Machine-learning estimates, not calculations

At the estimated HSE06 level, Mn at a Hf site next to a Sn atom occupying a Hf site in monoclinic HfO2 shows a fixed-charge binding energy (q = -5) of -1 eV.

At the surrogate HSE06 level, a complex of a La_Ga substitution and Y at a Ga site in alpha-GaN shows a binding energy in the neutral charge state of -0.05 eV.

According to ML-HSE06, a nearest-neighbor pair of a Si_In substitution and a Ge_In substitution in zinc-blende InP [F-43m] has a binding energy of the +2 complex of -0.34 eV.

At the ML-predicted HSE06 level, Na on In's site next to Zr on In's site in bixbyite In2O3 shows a pair binding energy at total charge +1 of 0.32 eV.

According to ML-estimated HSE06, Mn on Zr's site next to Ta on Zr's site in monoclinic ZrO2 has a binding energy (attraction positive) for Mn_Zr(+1) + Ta_Zr(+1) → Mn_Zr–Ta_Zr(+2) of -0.06 eV.

According to estimated HSE06, the Cu interstitial and interstitial F on neighbouring sites in 4H-SiC has a binding energy (positive if they attract) (Cu_i(+1) + F_i(-1) → Cu_i–F_i(0)) of 0.92 eV.

At the ML-predicted HSE06 level, the nearest-neighbour configuration of C at a site normally held by N and Li on the Si sublattice in Si2N2O [Cmc21] shows a binding energy (positive if they attract) (C_N(0) + Li_Si(0) → C_N–Li_Si(0)) of 1.72 eV.

According to ML-predicted HSE06, a Na interstitial beside Ta in place of one Ga atom in β-Ga2O3 has a neutral binding energy of 0.11 eV.

According to estimated HSE06, Ag on Hf's site next to Be on Hf's site in Hf0.5Zr0.5O2 in hafnia's polar orthorhombic form, with Hf and Zr in alternate (001) planes has an association energy for Ag_Hf(-2) + Be_Hf(-2) → Ag_Hf–Be_Hf(-4) of 0.14 eV.

According to surrogate HSE06, F on As's site next to interstitial Cu in zinc-blende GaAs has a fixed-charge binding energy for F_As(-2) + Cu_i(+1) → F_As–Cu_i(-1) of 1.58 eV.

According to ML-HSE06, Co at an interstitial site in the first coordination shell of a single H interstitial in diamond cubic Si [Fd-3m] has a complex binding energy with E_F at mid-gap of 0.81 eV.

At the surrogate HSE06 level, a complex of one Fe atom in an interstitial position and a single Hf atom replacing Si at nearest-neighbour separation in α-quartz SiO2 shows a binding energy of the complex formed via Hf_Si(0) + Fe_i(-1) → Hf_Si–Fe_i(-1) of 0.86 eV.

According to estimated HSE06, the P_Al-H_i complex in wurtzite AlN has a binding energy (positive if they attract) (Fermi level at the valence band's top) of -0.95 eV.

At the ML-estimated HSE06 level, one Na atom in an interstitial position with the Si-on-C substitution as its nearest neighbour in C [Fd-3m] shows a neutral complex dissociation energy of -0.18 eV.

According to ML-estimated HSE06, Sc at a site normally held by In immediately neighbouring a single W atom replacing Zn in InGaZnO4 [P2/m] (an ordered alloy) has a binding energy (Fermi level at the conduction band's bottom) of 0.05 eV.

At the estimated HSE06 level, a complex of a Si_Sn substitution and an extra, interstitial N atom in litharge-type SnO shows a binding energy of the complex formed via Si_Sn(0) + N_i(-1) → Si_Sn–N_i(-1) of 0.52 eV.

At the estimated HSE06 level, the nearest-neighbour pair of one F atom in place of a host O atom and F occupying one O site in cuprite Cu2O shows a complex binding energy for total charge -1 of 0.13 eV.

According to ML-HSE06, the Si-on-S substitution directly beside a single Ag atom replacing Zn in zinc-blende ZnS [F-43m] has a complex binding energy for total charge -2 of -0.13 eV.

At the ML-predicted HSE06 level, Hf at a site normally held by La as a nearest neighbour of the Zr-on-Al substitution in rhombohedral LaAlO3 shows a neutral-state association energy of 0.42 eV.

At the ML-HSE06 level, Ag at a site normally held by Al paired with the H interstitial at nearest-neighbour distance in zinc-blende AlAs [F-43m] shows a binding energy associated with Ag_Al(-2) + H_i(-1) → Ag_Al–H_i(-3) of -0.67 eV.

At the surrogate HSE06 level, Be on Mg's site next to Li on Mg's site in periclase (MgO) shows a binding energy (positive if they attract) (Be_Mg(+1) + Li_Mg(0) → Be_Mg–Li_Mg(+1)) of 0.54 eV.

According to ML-HSE06, substitutional Hf on the La sublattice next to a Na_i interstitial in hexagonal La2O3 has an equilibrium binding energy at mid-gap of 0.28 eV.

At the ML-estimated HSE06 level, the Ca_Al-S_O complex in α-Al2O3 shows a binding energy (positive if they attract) (Ca_Al(-1) + S_O(+1) → Ca_Al–S_O(0)) of 1.06 eV.

At the surrogate HSE06 level, the Ge_Mo substitutional defect adjacent to a vacancy on the S sublattice in bulk 2H-MoS2 shows a binding energy with pair and constituents neutral of 0.67 eV.

At the surrogate HSE06 level, the Nb-on-B substitution as a nearest neighbour of one Ga atom in place of a host N atom in h-BN [P63/mmc] shows a pair binding energy at total charge -1 of 2.86 eV.

At the ML-HSE06 level, a nearest-neighbor pair of a missing Si atom and S on the O site in hafnon, HfSiO4 shows a binding energy (positive if they attract) (between neutral defects) of 5.68 eV.

According to estimated HSE06, the Al_Ca-In_Ca complex in CaF2 [Fm-3m] has a binding energy (positive if they attract) (Al_Ca(+1) + In_Ca(-1) → Al_Ca–In_Ca(0)) of 1.15 eV.

According to ML-predicted HSE06, the nearest-neighbour pair of one Ca atom in place of a host Be atom and one Si atom in place of a host Be atom in wurtzite BeO has a binding energy for E_F pinned at mid-gap of 0.14 eV.

At the ML-HSE06 level, the 1NN complex of a single S atom replacing Ge with Te on the Ge sublattice in diamond-cubic Ge [Fd-3m] shows a binding energy (Fermi level at the valence band's top) of 0.72 eV.

According to ML-estimated HSE06, Mo on W's site next to interstitial Cu in bulk 2H-WS2 has a complex binding energy for total charge +1 of -0.01 eV.

At the ML-estimated HSE06 level, the Ca-on-B substitution and K on the B sublattice on neighbouring sites in zinc-blende BAs shows a binding energy evaluated at the valence band's top of 1.1 eV.

According to surrogate HSE06, F on the O site paired with a Cl_i interstitial in rutile GeO2 [P42/mnm] has a neutral complex dissociation energy of 2.59 eV.